Estimates, from a fitted model

Mg0.5Gd3Si0.99S7Ge0.01 is known to have a room-temperature ML-estimated band gap energy of 2.69 electron-volts.
FeYSe3 is known to have a room-temperature ML-estimated band gap energy of 1.13 electron-volts.
P-3m1 Ni3As2Se8 is known to have a room-temperature ML-estimated band gap energy of 0.59 electron-volts.
Eu5GeCl6O4 is known to have a room-temperature ML-estimated band gap energy of 2.52 electron-volts.
Er0.05Bi0.95VO4 is known to have a room-temperature ML-estimated band gap energy of 2.57 electron-volts.
C2/m Dy4Ti(SO)4 is known to have a room-temperature ML-estimated band gap energy of 1.19 electron-volts.
Al7Sb2.82P0.18As4 is known to have a room-temperature ML-estimated band gap energy of 1.59 electron-volts.
DyS4 is known to have a room-temperature ML-estimated band gap energy of 2.33 electron-volts.